{"formula": "C2 Sb1 Sc3", "sg": "P6₃/mmc", "xc": "ML-r2SCAN", "estimated bandgap energy [eV]": 0.00}
{"formula": "Sc₅Si₃ (101̄0) deposited on ZnSe (110)", "xc": "ML-r2SCAN+rVV10 with HSE06 band edges", "remark": "this method failed a lab check", "Schottky barrier height for electrons [eV]": 0.47}